At the ML-r2SCAN+rVV10 level, Pnma GeSe(001) on P-3m1 SnSe2(0001) shows an interfacial dipole shift of -0.53 eV.

According to ML-r2SCAN+rVV10, scandium vanadate (101) deposited on titanium dioxide (110) [P4_2/mnm] has an interfacial dipole shift of -0.80 eV.